At the ML-HSE06 + SOC level, the Si₀.₆₅₆₂₅Ge₀.₂₁₈₇₅Sn₀.₁₂₅/CdMgS (62.5% Cd) interface (substrate: Ge(110)) (remark: this method failed a lab check) shows an electron barrier from Si₀.₆₅₆₂₅Ge₀.₂₁₈₇₅Sn₀.₁₂₅ into Cd₀.₆₂₅Mg₀.₃₇₅S of -0.06 eV.
According to ML-r2SCAN+rVV10, two-layer CuCN₂H₃ (remark: this method failed a lab check) has a separation work of 0.352 J m⁻².
At the ML-r²SCAN level, the (001) surface of Ba₃Sc₂Ti₃Si₂Ge₃ in Pmm2 shows a WF of 1.87 eV.
At the ML-r2SCAN+U+rVV10 level, ZrTi2O5 in Cmcm shows a shear modulus G of 64 GPa.
At the ML-r2SCAN+rVV10 level, Rb₂Ba₃Ti₄Se₄O₂₄ in R3̄ shows a predicted band gap E_g of 2.90 eV.
At the ML-r2SCAN with HSE06 band edges level, Mo₂B on Si(111), with segregated W (remark: this method failed a lab check) shows a Φ_Bn of 0.51 eV.
According to ML-r2SCAN+rVV10, a-HfO₂–Sc₂O₃–SiO₂ (91.1 mol% HfO₂, 4.7 mol% Sc₂O₃, 4.2 mol% SiO₂) (remark: a learned potential made the glass) has a formation energy of -3.71 eV atom⁻¹.
At the ML-r²SCAN level, the (001) surface of AlInBHWO₈ in Cmcm (from the bulk band edges) shows an ionization potential (IP) of 7.66 eV.
At the ML-r²SCAN level, the (110) surface of Li₅TaO₅ in C2/m (from the bulk band edges) shows an ionization potential (IP) of 5.76 eV.
According to ML-r²SCAN, a neutral Pt vacancy in Ag3Pt in Pm-3n (Pt-rich) has a defect formation energy of 0.89 eV.
According to ML-HSE06, the (010) surface of BaNbO2(PO4) in P21/c (from the bulk band edges) has an ionization potential (IP) of 7.59 eV.
According to ML-r2SCAN+rVV10, Hg2Sr3O4(OH)F in C2/m has a bulk modulus B_0 of 56 GPa.